Estimated by a model fitted to DFT

Compound & Method & Remark & Work of separation [J m-2] \\
\hline
film of orthorhombic PtGe(001) on PuBr3-type DyCl3(010) & ML-predicted r²SCAN+rVV10 & this method failed a lab check: work of separation & 0.4 \\
P63/mcm Hf5Ge3(10-10) on P-4m2 InGaP2(112) [zincblende (110)] & ML-predicted r²SCAN+rVV10 & this method failed a lab check: work of separation & 2.7 \\
film of cubic SrHg(100) on tetragonal Hf5Te4(100) & ML-predicted r²SCAN+rVV10 & - & 1 \\
film of C40 NbGe2(10-10) on monoclinic As2S3(010) & ML-predicted r²SCAN+rVV10 & this method failed a lab check: work of separation & 1.3 \\
film of antifluorite Na2O(111) on cubic AlP(111)A & ML-predicted r²SCAN+rVV10 & - & 1.8 \\
film of β-W(100) on orthorhombic SrCaSn(100) & ML-predicted r²SCAN+rVV10 & this method failed a lab check: work of separation & 2.3 \\
film of bcc Cr(100) on cubic La(100) & ML-predicted r²SCAN+rVV10 & - & 2.1 \\
film of B2 TbMg(110) on α-W(110) & ML-predicted r²SCAN+rVV10 & - & 3.1 \\
R-3m LiRhO2(10-14) on F-43m AlAs(110) & ML-predicted r²SCAN+rVV10 & - & 2.1 \\
film of TiSi2(001) [Fddd] on tetragonal Co2B(211) & ML-predicted r²SCAN+rVV10 & - & 4.1 \\
film of CsCl-type PrCd(110) on orthorhombic GeSe(100) & ML-predicted r²SCAN+rVV10 & this method failed a lab check: work of separation & 1.5 \\
film of orthorhombic Ni3B(010) on tetragonal TiAl(101) & ML-predicted r²SCAN+rVV10 & - & 5.1 \\